These calculated values have been blurred a little, so none is exact.

The entry for La on AlP(110) (remark: this method failed a lab check: a barrier's change between two contacts on one III–V crystal; this method failed a lab check: a barrier's change between two nitrides or other such compounds on Si or Ge) records the approximate r2SCAN with HSE06 band edges hole barrier height as 1.34 eV.
Approximate HSE06 predicts the E<sub>bind</sub> (energy cost of separating the pair) for Fermi level at the conduction band minimum for the In-Bi pair (InGe–BiGe) in diamond-cubic germanium to be about 0.0 eV.
Within the approximate r²SCAN approximation, the E(solute at interface) − E(solute in bulk Al<sub>0.25</sub>Ga<sub>0.75</sub>N) for bismuth substituted for nitrogen at the interface of Al<sub>0.25</sub>Ga<sub>0.75</sub>N grown on GaN(0001) (incorporated dose: 2.85x10^14 at/cm2) takes the value -0.42 eV.
For the segregation energy normalized by the number of defects of a Σ27(552) grain boundary in Mo with O in hole 3 and its roomy atom taken out and S for its tight atom, approximate r²SCAN yields -2.13 eV.
In the case of monolayer SnO stacked on monolayer WSTe (remark: this method failed a lab check: barrier for holes), the band offset VBM(WSTe) − VBM(SnO) from approximate r2SCAN+rVV10 with HSE06 band edges is about 1.35 eV.
As for the Hf-Hf pair (HfIn–HfIn) in bixbyite diindium trioxide (Ia-3, #206), the ΔE relative to the closest pair (lowest found, q = +2, d = 5.13 Å) with approximate r²SCAN comes out at about -0.1 eV.
Approximate dielectric-dependent hybrid + spin-orbit coupling | a LaScO<sub>3</sub>/Sr<sub>0.5</sub>Pb<sub>0.5</sub>ZrO<sub>3</sub> heterostructure grown on LaScO<sub>3</sub>(001) | band offset VBM(LaScO<sub>3</sub>) − VBM(Sr<sub>0.5</sub>Pb<sub>0.5</sub>ZrO<sub>3</sub>) | -1.03 eV
Evaluating the energy of segregation from the silicon interior to the interface for substitutional Sb on Ge or Si sites at the Si<sub>0.5</sub>Ge<sub>0.5</sub>/Si(111) interface (incorporated dose: 1.95x10^14 at/cm2) (remark: the alloy is an ordered stand-in) with approximate HSE06 gives 0.06 eV.
If you need the E(solute at interface) − E(solute in bulk In<sub>0.5</sub>Al<sub>0.5</sub>As) for O substituting for As or P at the In<sub>0.5</sub>Al<sub>0.5</sub>As/InP(001) interface (incorporated dose: 1.43x10^14 at/cm2), approximate HSE06 gives 0.42 eV.
Modelling the 1L MoS<sub>2</sub>/Ta(110) interface (remark: the sheet didn't stay whole) with approximate r2SCAN+rVV10, one finds that the energy per unit area to separate the interface into unrelaxed slabs is about 2.88 J/m^2.
The approximate HSE06 value of the E<sub>bind</sub> (energy cost of separating the pair) for neutral pair from neutral constituents for the Ti-Hf pair (TiAl–HfAl) in wurtzite aluminium nitride (P6<sub>3</sub>mc, #186) is 0.6 eV.
Within approximate r²SCAN, the E(solute at interface) − E(solute in bulk In<sub>0.5</sub>Al<sub>0.5</sub>P) for an interstitial copper atom at the interface of In<sub>0.5</sub>Al<sub>0.5</sub>P grown on (001)-oriented In<sub>0.5</sub>Ga<sub>0.5</sub>P (incorporated dose: 1.55x10^14 at/cm2) comes to 0.04 eV.
If approximate HSE06 is used for the Ga-F pair (GaAl–FO) in α-aluminum(III) oxide, the resulting metastable donor level (1+/0) below E<sub>c</sub> is 1.36 eV.
Q: What is the approximate PBE0 E<sub>bind</sub> (energy cost of separating the pair) for (Sn<sub>Ga</sub>-Zn<sub>Ga</sub>)<sup>2+</sup> formed from Sn<sub>Ga</sub><sup>1+</sup> + Zn<sub>Ga</sub><sup>1+</sup> for the Zn-Sn pair (ZnGa–SnGa) in β-gallium sesquioxide? A: -0.10 eV.
The hole barrier height for Ni3Si on AlGaN2(0001) (remark: this method failed its lab check), according to approximate r2SCAN with HSE06 band edges, is about 1.9 eV.
When the Mg-Cd pair (MgGa–CdGa) in wurtzite gallium mononitride is treated with approximate HSE06, the E<sub>bind</sub> (energy cost of separating the pair) for neutral pair from neutral constituents is about 0.24 eV.
With approximate HSE06, the E<sub>bind</sub> (energy cost of separating the pair) for Fermi level at the valence band maximum for B on C's site next to Ge on C's site in C (Fd-3m) is about 0.98 eV.
